Estimated by a model fitted to DFT

Pmmn Cu3Ge(001) on P-3m1 HfTe2(0001) was studied in ML-estimated r²SCAN+rVV10, where its work of interfacial separation equals 0.76 J m⁻².
Ta$_3$B$_2$(100) covered by Ag(110) was studied in ML-estimated r²SCAN+rVV10, where its work of interfacial separation equals 2.69 J m⁻².
tetragonal MoO$_2$(001) covered by TaO$_2$(100) was studied in ML-estimated r²SCAN+rVV10, where its work of interfacial separation equals 1.4 J m⁻².
Mo(110) covered by TmTl(111) was studied in ML-estimated r²SCAN+rVV10, where its work of interfacial separation equals 2.96 J m⁻².
Within ML-estimated r²SCAN+rVV10, PtTe(0001) covered by V$_3$Sn(111) is found to have a work of interfacial separation of 2.45 J m⁻².
Within ML-estimated r²SCAN+rVV10, cubic GeTe(100) covered by ZnTe(110) is found to have a work of interfacial separation of 0.43 J m⁻².
P4/nmm ThOTe(001) on Cmcm BaZnOS(001) was studied in ML-estimated r²SCAN+rVV10, where its work of interfacial separation equals 0.37 J m⁻².
Pm-3m HfIr3(111) on Pm-3m LaMg(111) was studied in ML-estimated r²SCAN+rVV10, where its work of interfacial separation equals 3.77 J m⁻².
P42/mnm CoGa3(001) on P4/mmm TiAlN2(001) [rock salt (100)] was studied in ML-estimated r²SCAN+rVV10, where its work of interfacial separation equals 2.43 J m⁻².
Pm-3n W(100) on Pnma ZrGe(010) was studied in ML-estimated r²SCAN+rVV10, where its work of interfacial separation equals 4.3 J m⁻².
Within ML-estimated r²SCAN+rVV10, Dy$_2$O$_2$Te(101) covered by TmTl(100) (remark: this method failed a lab check: work of separation) is found to have a work of interfacial separation of 2.16 J m⁻².
Ti$_5$Si$_3$(10-11) covered by CoB(210) was studied in ML-estimated r²SCAN+rVV10, where its work of interfacial separation equals 4.29 J m⁻².
Co$_2$MnGa(100) covered by Ir$_3$Ge$_7$(100) was studied in ML-estimated r²SCAN+rVV10, where its work of interfacial separation equals 3.33 J m⁻².
Within ML-estimated r²SCAN+rVV10, Ti(0001)/Co-terminated CoSi(111) (remark: this method has passed no lab check, and failed one on pairs that react) is found to have a work of separation (WoS) of 4.57 J m⁻².
Within ML-estimated r²SCAN+rVV10, HoS(100) covered by Ti$_3$O(10-10) is found to have a work of interfacial separation of 2.11 J m⁻².
Within ML-estimated r²SCAN+rVV10, LiF(100) covered by orthorhombic SrZrO$_3$(001) is found to have a work of interfacial separation of 0.54 J m⁻².
ScRh$_3$(100) covered by Li(100) was studied in ML-estimated r²SCAN+rVV10, where its work of interfacial separation equals 3.04 J m⁻².
Within ML-estimated r²SCAN+rVV10, VNi$_3$(101) covered by NbIr$_3$(110) is found to have a work of interfacial separation of 6.47 J m⁻².
Cmcm Nb2B3(010) on Pnma BiCuS2(001) was studied in ML-estimated r²SCAN+rVV10 (remark: this method failed a lab check: work of separation), where its work of interfacial separation equals 2.76 J m⁻².
Pm-3m CoGa(110) on P63mc CdSe(11-20) was studied in ML-estimated r²SCAN+rVV10 (remark: this method failed a lab check: work of separation), where its work of interfacial separation equals 1.02 J m⁻².
ScB$_2$(11-20) covered by ZrTe$_3$(001) was studied in ML-estimated r²SCAN+rVV10, where its work of interfacial separation equals 1.15 J m⁻².
TiAl(101)/YSi(111) was studied in ML-estimated r²SCAN+rVV10 (remark: this method has passed no lab check, and failed one on pairs that react), where its work of separation (WoS) equals 2.39 J m⁻².
Ta(110) covered by Zr$_3$AlN(010) was studied in ML-estimated r²SCAN+rVV10, where its work of interfacial separation equals 4.28 J m⁻².
InAs(110) covered by Na(100) was studied in ML-estimated r²SCAN+rVV10 (remark: this method failed a lab check: work of separation), where its work of interfacial separation equals 1 J m⁻².
Within ML-estimated r²SCAN+rVV10, P4/mmm CoPt(001) on I4/mcm RbN3(001) (remark: this method failed a lab check: work of separation) is found to have a work of interfacial separation of 1.87 J m⁻².
RuTe$_2$(100) covered by Mo$_2$GaC(0001) was studied in ML-estimated r²SCAN+rVV10 (remark: this method failed a lab check: work of separation), where its work of interfacial separation equals 2.76 J m⁻².
Within ML-estimated r²SCAN+rVV10, P63/m Ti3Se4(10-10) on P63mc CdBr2(0001) [4H polytype] (remark: this method failed a lab check: work of separation) is found to have a work of interfacial separation of 0.55 J m⁻².
hexagonal GaN(10-10) covered by Nb$_3$S$_4$(10-10) was studied in ML-estimated r²SCAN+rVV10 (remark: this method failed a lab check: work of separation), where its work of interfacial separation equals 1.37 J m⁻².
I4/mmm HfH2(112) on Pm-3m ZrRu(100) was studied in ML-estimated r²SCAN+rVV10, where its work of interfacial separation equals 4.05 J m⁻².
Cu(001)/NbB(111) was studied in ML-estimated r²SCAN+rVV10 (remark: this method has passed no lab check, and failed one on pairs that react), where its work of separation (WoS) equals 3.4 J m⁻².
NiAl(110) on RhSi(110) (FeSi structure) was studied in ML-estimated r²SCAN+rVV10 (remark: this method has passed no lab check, and failed one on pairs that react), where its work of separation (WoS) equals 2.82 J m⁻².
Within ML-estimated r²SCAN+rVV10, Cu$_2$CdGeSe$_4$(103) covered by Au(111) (remark: this method failed a lab check: work of separation) is found to have a work of interfacial separation of 0.98 J m⁻².